None of the values below was calculated or measured; each is a machine-learned estimate of what the named method would yield. Some random noise has been added.

The estimated HSE06 hybrid DFT value of the pairing energy for neutral pair from neutral constituents (energy released on pairing) for a defect pair of Be at a substitutional site and a Zn interstitial in diamond-cubic germanium (Fd-3m) is about 2.0 eV.
The predicted binding energy (positive if they attract) (between neutral defects) for a missing Mo atom next to Al incorporated on the Mo sublattice (VMo–AlMo) in 2H-MoS2, using estimated HSE06 hybrid DFT, is about 0.00 eV.
Estimated r2SCAN meta-GGA puts the segregation energy per dopant atom for Be on the Si sublattice at an interface site in the ScNi/Si(001) stack (remark: an idealized interface) at -1.6 eV.
The estimated HSE06 hybrid DFT number for the interstitial trapping energy (energy before capture minus energy after, neutral charge states throughout) of a single S interstitial trapped by the Se3V cluster in diamond cubic elemental silicon (Fd-3m) is 2.2 eV.
